Surrogate-model predictions for real and hypothetical materials (not simulated directly):

crystal; space group; system; functional; remark; result
Aem2 Bi2TeO5(100) on Pnma SrZnO2(001); -; -; ML-r2SCAN+rVV10; this method failed a lab check; work of separation 0.99 J/m²
bilayer AlS; -; -; ML-r2SCAN+rVV10; this method failed a lab check; work of separation 0.225 J/m²
Ag5As; Amm2; -; ML-DFT-r2SCAN; -; bulk modulus 95 GPa
monoclinic Bi₃InSn₂Se₈; C2/m, No. 12; (201̄) surface, from the bulk band edges; ML-DFT-HSE06; -; ionization potential 4.90 eV
tetragonal AlGaAs₂(112) [zincblende (110)]/orthorhombic CsPbBr₃(010) junction; -; -; ML-r2SCAN+rVV10 with HSE06 band edges; -; valence offset (film less substrate) 0.53 eV
I-42m Cu2CdGeSe4(001) on I-42d AgGaSe2(110); -; -; ML-r2SCAN+rVV10 with HSE06 band edges; -; valence offset (film less substrate) 0.76 eV
MAX-phase Ti₂AlN(0001)/tetragonal SnO₂(101) Schottky contact; -; -; ML-r2SCAN+rVV10 with HSE06 band edges; this method failed a lab check; electron barrier -0.30 eV
rhombohedral Rb₂Na₂Sc₃AsS₈; R3̄m, No. 166; -; ML-DFT-r2SCAN; without LO-TO splitting; highest zone-center phonon frequency 352 cm⁻¹
GaNH₃F₃ bilayer; -; -; ML-r2SCAN+rVV10; this method failed a lab check; work of separation 0.538 J/m²
rhombohedral Ba₅As₆O₁₈; R3, No. 146; -; ML-DFT-r2SCAN; -; shear modulus 21.2 GPa
face-centered cubic metallic rhodium; -; dilute Pd solute; ML-DFT-r2SCAN; -; heat of solution from its element 0.32 eV
monoclinic AgHg(SO₄)₂; C2/m, No. 12; -; ML-DFT-r2SCAN; -; mean electron effective mass 4.3 electron masses
a-Zr₀.₄₁Al₀.₃₂La₀.₂₇O₀.₃₁N₀.₉₃; -; -; ML-DFT-r2SCAN; a learned potential made the glass; static dielectric constant 23.6
fcc elemental silver; -; dilute Co solute; ML-DFT-r2SCAN; -; heat of solution from its element 1.19 eV
GaSb/AlSb₀.₇₅P₀.₂₅ grown on InP(001); -; -; ML-HSE06 + spin-orbit coupling; this method failed a lab check; electron barrier from the first layer into the second -0.12 eV
MgSe; F-43m; Se migration by the vacancy mechanism, charge: -2, path: the easiest; ML-HSE06 on a learned potential's paths; -; migration barrier 1.34 eV